Surrogate-model predictions

crystal  symmetry  system  theory  remark  result
zinc-blende GaSb  -  W-on-Ga substitution paired with the C_Sb substitutional defect at nearest-neighbour distance  surrogate HSE06  shallow levels aren't counted  transition level above valence band (0/-1) 0.69 eV
monoclinic HfO2  -  Sc_Hf-N_i pair  ML-HSE06  shallow levels aren't counted  -2/-4 level, VBM-referenced 3.94 eV
α-Al2O3  R-3c  one Ni atom in place of a host Al atom immediately neighbouring a single Ga atom replacing Al  ML-predicted HSE06  shallow levels aren't counted  transition level above valence band (+2/+1) 0.17 eV
zinc-blende GaP  -  Be_Ga-V_Ga pair  ML-estimated HSE06  shallow levels aren't counted  transition level above valence band (-3/-4) 1.72 eV
bixbyite Sc2O3  -  Be on the Sc sublattice adjacent to a single Sc atom replacing O  ML-estimated HSE06  shallow levels aren't counted  transition level above valence band (-1/-2) 4.85 eV
rutile TiO2  P42/mnm  Sr on Ti's site next to interstitial H  ML-predicted HSE06  shallow levels aren't counted  transition level above valence band (-1/-2) 3.28 eV
β-Si3N4  -  complex of a C atom occupying a Si site and a C atom occupying a Si site  ML-estimated HSE06  shallow levels aren't counted  (0/-1) level measured from the valence band maximum 3.65 eV
InGaZnO4  P2/m  Zr_Zn-H_i complex, an ordered alloy  ML-estimated HSE06  shallow levels aren't counted  transition level for +3/+1 relative to the VBM 2.91 eV
monoclinic ZrO2  -  Cl on O's site next to Hf on Zr's site  estimated HSE06  shallow levels aren't counted  +3/+1 charge-state transition energy above the VBM 0.53 eV
Hf0.5Zr0.5O2 in hafnia's polar orthorhombic form, with Hf and Zr in alternate (001) planes  -  La at a Hf site paired with Re substituting for Zr  surrogate HSE06  shallow levels aren't counted  E(-1/-2) − E_VBM 4.64 eV
2H-MoS2  -  O occupying one S site and one Be atom in place of a host Mo atom side by side  ML-estimated HSE06  shallow levels aren't counted  E(-1/-2) − E_VBM 0.61 eV
bixbyite In2O3  Ia-3  single C atom replacing O immediately neighbouring an empty In lattice site  ML-HSE06  shallow levels aren't counted  energy of the +3/+2 transition above the valence band top 2.21 eV
rutile SnO2  P42/mnm  Ba on the Sn site paired with Si replacing a Sn atom  estimated HSE06  shallow levels aren't counted  -1/-2 thermodynamic level (from VBM) 1.7 eV
w-AlN  -  first-neighbour pair formed by As at a site normally held by N and Sr substituting for Al  estimated HSE06  shallow levels aren't counted  ε(+4/+3) above the valence band maximum 0.46 eV
wurtzite GaN  -  nearest-neighbour configuration of an interstitial F atom and the C-on-N substitution  ML-predicted HSE06  shallow levels aren't counted  E(-1/-2) − E_VBM 1.88 eV
4H-SiC  -  Al on C's site next to Ge on Si's site  ML-HSE06  shallow levels aren't counted  transition level for 0/-1 relative to the VBM 1.48 eV
zinc-blende GaAs  F-43m  As on Ga's site next to interstitial Co  ML-estimated HSE06  shallow levels aren't counted  +2/+1 thermodynamic level (from VBM) 0.16 eV
tetragonal SrTiO3  I4/mcm  Y atom occupying a Ti site beside K substituting for Sr  ML-predicted HSE06  shallow levels aren't counted  energy of the -1/-2 transition above the valence band top 0.51 eV
bulk hexagonal BN  -  beryllium on the boron site paired with a lutetium atom occupying a boron site  surrogate HSE06  shallow levels aren't counted  transition level above valence band (+1/0) 0.98 eV
rutile GeO2  P42/mnm  interstitial copper beside arsenic substituting for germanium  ML-HSE06  shallow levels aren't counted  (+3/+2) level measured from the valence band maximum 1.36 eV
bixbyite Y2O3  -  Zn-on-Y substitution paired with the Co_i defect at nearest-neighbour distance  estimated HSE06  shallow levels aren't counted  location of ε(-2/-3) above the valence band edge 5.4 eV
hafnon, HfSiO4  -  gallium in place of one silicon atom beside a barium atom occupying a silicon site  ML-predicted HSE06  shallow levels aren't counted  thermodynamic 0/-1 level above the valence band 1.37 eV
bulk 2H-WS2  -  In_W-Ti_W complex  ML-HSE06  shallow levels aren't counted  -1/-2 ionization level above the VBM 0.48 eV
α-quartz SiO2  -  C at a Si site next to Se substituting for O  estimated HSE06  shallow levels aren't counted  energy of the +2/+1 transition above the valence band top 1.31 eV